Estimated by a model fitted to DFT

monoclinic ZrO2 (P21/c), F on O's site next to W on Zr's site by ML-predicted HSE06 => pairing energy (energy cost of separating the pair) for (F_O-W_Zr)^{•} formed from F_O^{•} + W_Zr^{×} 0.02 eV
monoclinic HfO2 (P21/c), complex formed by an interstitial vanadium atom and substitutional Ta on the Hf site by surrogate HSE06 => pairing energy (energy cost of separating the pair) for (Ta_Hf-vanadium_i)′ formed from Ta_Hf^{×} + vanadium_i′ 0.74 eV
4H-silicon carbide (P6$_3$mc, No. 186), Mn on the C site neighboring P on the Si site by ML-predicted HSE06 => pairing energy (energy cost of separating the pair) for neutral defects 2.53 eV
corundum (Al2O3), S-Li pair (S_O–Li_Al) by ML-predicted HSE06 (remark: shallow levels aren't counted) => (+2/+3) charge transition level above the VBM 1.22 eV
wurtzite GaN (P63mc), Nb on Ga's site next to interstitial Mn by ML-predicted HSE06 => pairing energy (energy cost of separating the pair) for (Nb_Ga-Mn_i)^{••} formed from Nb_Ga^{•} + Mn_i^{•} 0.33 eV
bixbyite In2O3 (Ia-3), Mg-Be pair (Mg_In–Be_In) by surrogate HSE06 (remark: shallow levels aren't counted) => (-1/0) charge transition level above the VBM 1.49 eV
Si-I, O-N pair (O_Si–N_Si) by ML-HSE06 => pairing energy (energy cost of separating the pair) for (N_Si-O_Si)^{×} formed from N_Si^{×} + O_Si^{×} 2.67 eV
zinc-blende GaAs (F-43m), interstitial Cr next to interstitial Na by estimated HSE06 => pairing energy (energy cost of separating the pair) for (Cr_i-Na_i)^{•} formed from Cr_i^{×} + Na_i^{•} 0.26 eV
AlN (P63mc), Ti migration by the interstitial mechanism, wurtzite, charge +3 by surrogate r2SCAN => migration barrier 2.17 eV
α-quartz SiO2, Mg-I pair (Mg_Si–I_O) by surrogate HSE06 => pairing energy (energy cost of separating the pair) for (I_O-Mg_Si)′ formed from I_O^{•} + Mg_Si′′ 3.31 eV
cubic ZnTe, F-As pair (F_Te–As_Te) by ML-estimated HSE06 (remark: shallow levels aren't counted) => (-2/0) charge transition level above the VBM 1.82 eV
rutile SnO2 (P42/mnm), Cu-B pair (Cu_i–B_Sn) by ML-HSE06 (remark: shallow levels aren't counted) => (0/+1) charge transition level above the VBM 2.16 eV
Ge (Fd-3m), diffusion of the Fe_Ge-Va_Ge complex, diamond-cubic, charge state -2 by estimated HSE06 => migration barrier 1.1 eV
GaP (F-43m), migration of the F interstitial, zinc-blende, charge state +1 by ML-predicted HSE06 => migration barrier 1.89 eV
InGaZnO4 (P2/m), vacancy-Na pair (Va_O–Na_Ga), ordered arrangement of the alloy atoms by surrogate HSE06 (remark: shallow levels aren't counted) => (0/+1) charge transition level above the VBM 0.42 eV
C (Fd-3m), O on C's site next to Re on C's site by ML-predicted HSE06 => pairing energy (energy cost of separating the pair) for p-type limit, EF = Ev 0.98 eV